Q: What does ML-r2SCAN give for intermetallic PtWAu7 (Cmc2_1, orthorhombic)?
A: The bulk modulus is 171 GPa.

Task: estimate the ML-r2SCAN result for ScSF (Cmcm, orthorhombic).
Answer: bulk modulus 74 GPa

Task: estimate the ML-r2SCAN result for AuCs2PO4 (C2/c, monoclinic).
Answer: bulk modulus 24.0 GPa

Task: estimate the ML-r2SCAN result for Al2Yb4Ge2Se3 (R-3m, rhombohedral).
Answer: bulk modulus 60 GPa

Q: What does ML-r2SCAN give for intermetallic Y4MgGa3Rh3 (C2/m, monoclinic)?
A: The bulk modulus is 91 GPa.

Task: estimate the ML-r2SCAN result for intermetallic SrGaRhAg3 (Pmma, orthorhombic).
Answer: bulk modulus 79 GPa

Task: estimate the ML-r2SCAN result for intermetallic Mn4Fe2Pt3 (I4/mmm, tetragonal).
Answer: bulk modulus 151 GPa

Task: estimate the ML-r2SCAN result for intermetallic MgPd5Bi (P4/mmm, tetragonal).
Answer: bulk modulus 127 GPa

Q: What does ML-r2SCAN give for the manganese tin iridium oxide Mn4SnIr3O12 (Fdd2, orthorhombic)?
A: The bulk modulus is 189 GPa.

Q: What does ML-r2SCAN+U+rVV10 give for the nickel vanadium oxide NiV2O6 (C2/m, monoclinic)?
A: The bulk modulus is 92 GPa.

Q: What does ML-LDA give for NbGa3 (I4/mmm)?
A: The bulk modulus is 148 GPa.

Q: What does ML-r2SCAN give for the tungsten nickel osmium boride W2NiOsB2 (Pmn2_1, orthorhombic)?
A: The bulk modulus is 355 GPa.

Q: What does ML-r2SCAN+rVV10 give for the thallium sodium manganese bromide Tl6NaMn5Br18 (P-1, triclinic)?
A: The bulk modulus is 23.2 GPa.

Task: estimate the ML-r2SCAN+rVV10 result for the francium cesium hydride Fr3CsH4 (P-1, triclinic).
Answer: bulk modulus 10.7 GPa

Task: estimate the ML-PBEsol result for ErAs (P63/mmc).
Answer: bulk modulus 84 GPa

Task: estimate the ML-r2SCAN+U result for WIrSnNbO7 (R3, rhombohedral).
Answer: bulk modulus 83 GPa

Task: estimate the ML-r2SCAN result for intermetallic DySc2Ta3V6 (P6_3/mcm, hexagonal).
Answer: bulk modulus 108 GPa

Q: What does ML-r2SCAN give for intermetallic Mg8Cu8GaSc7 (F-43m, cubic)?
A: The bulk modulus is 71 GPa.

Task: estimate the ML-r2SCAN result for G-phase Al12Mn.
Answer: bulk modulus 89 GPa

Q: What does ML-r2SCAN give for intermetallic Hf2Os5Al13 (P4/mmm, tetragonal)?
A: The bulk modulus is 173 GPa.

Q: What does ML-r2SCAN give for TlKC3ClF9 (P2_13, cubic)?
A: The bulk modulus is 11.5 GPa.

Q: What does ML-r2SCAN give for intermetallic CaCuRh4Al2 (Cccm, orthorhombic)?
A: The bulk modulus is 144 GPa.

Q: What does ML-r2SCAN give for GaSi2As (R3m, rhombohedral)?
A: The bulk modulus is 83 GPa.

Task: estimate the ML-PBEsol result for Ca11As2C3Br12 (Cmmm, orthorhombic).
Answer: bulk modulus 26.6 GPa

Q: What does ML-r2SCAN give for Sr2ZnB2O6 (C2/m, monoclinic)?
A: The bulk modulus is 110 GPa.

Task: estimate the ML-r2SCAN result for intermetallic EuFe5 (P6/mmm, hexagonal).
Answer: bulk modulus 101 GPa

Q: What does ML-r2SCAN+U give for Hf6Lu4La2S6O15 (Imma, orthorhombic)?
A: The bulk modulus is 142 GPa.

Q: What does ML-r2SCAN give for Sr3CaHfCu2O7 (R-3)?
A: The bulk modulus is 102 GPa.

Q: What does ML-r2SCAN+rVV10 give for Zn2TiTe4 (P4/mmm)?
A: The bulk modulus is 35.7 GPa.

Q: What does ML-r2SCAN give for the rhodium tin phosphide Rh2SnP (Pmmn, orthorhombic)?
A: The bulk modulus is 168 GPa.

Task: estimate the ML-r2SCAN+rVV10 result for NpK2SbTe4 (P2/m, monoclinic).
Answer: bulk modulus 31.1 GPa

Q: What does ML-LDA give for intermetallic Zr4Ni5 (I4/mmm, tetragonal)?
A: The bulk modulus is 166 GPa.